Estimates, from a fitted model

ML-estimated band-gap energy [electron-volts]
Ca4 Ni1 S9 Ti2 | 1.0
La2Zr1.99Hf0.01O7 | 4.9
Co0.9Ni0.1F2 (P42/mnm) | 5.3
Ca4.2Hg2.8H12Cl2 | 3.2
RbTl0.1Cu0.9ZrTe3 | 0.40
Hf0.74Y0.26O1.909 (Fm-3m) | 5.3
As2 Hg1 Na3 S7 | 2.3
Fe0.87Cr1.13O3 (R-3c) | 1.8
Mn1.3Cd1.7P2 | 0.9
Bi2 Cs2 O7 P2 | 3.0
Cu1 Mo1 O7 Sb2 | 1.7
Ga3 P1 Te3 | 1.2
Na1 O12 P3 Ti2 (P21/c) | 3.2
Fe2 La1 Li1 O5 | 2.2
Sb2Se2.8S0.2 | 1.2
Co2 S8 W3 | 0.9
Zr0.06Nb0.94Cu3Se4 (P-43m) | 2.2
GeSe5Cu7Pt | 0.9
Cd1 O4 P1 Rb1 | 4.8
La6 Na1 S12 Zn1 | 2.6
Zn2TiWO7 | 3.4
Al1 Cd1 Ga1 Se4 | 2.8
Ba1.6Sr6.4Al10B12O41 | 6.0
K1 Pr1 Te3 Zn1 | 1.7